Compound, Space group, Method, Photon energy at which the direct absorption coefficient reaches 1 μm⁻¹ [eV]
hexagonal Sr2La2Be5O10, "P-6, no. 174", ML-r²SCAN shifted to the HSE06 gap, 5.88